Properties predicted by machine learning for materials that may not exist (not first-principles results)

We ran ML-r2SCAN on lanthanum metaborate (LaB3O6) (space group Ibam, no. 72) and found that its static dielectric constant ε0 is 9.